ML-r²SCAN+rVV10 with HSE06 band edges gives the CsH(100)/Bi2In4S9(001) heterointerface a valence band offset of CsH with respect to Bi2In4S9 of 0.62 eV.